Rough figures, taken from calculations and perturbed at random.

For Te in Ir at 450 K, we find the approximate r2SCAN free energy of segregation to grain boundaries to be about -1.65 eV.
The approximate r2SCAN+rVV10 with HSE06 band edges hole barrier from the lower sheet into the upper for the 2D heterostructure W0.25Mo0.75Te2/HfS2 (remark: unreliable, as it has next to no gap; this method failed a lab check: barrier for holes) is about -1.30 eV.
For reference, the approximate HSE06 transition level below conduction band (-1/-3) for Ge on the La site (GeLa) in A-type La2O3 is about 1.36 eV.
The approximate r2SCAN+rVV10 with HSE06 band edges prediction for the conduction offset (film less substrate) of a Bi2Ti4O11 (201)/GaSb (110) heterostructure is about 0.2 eV.
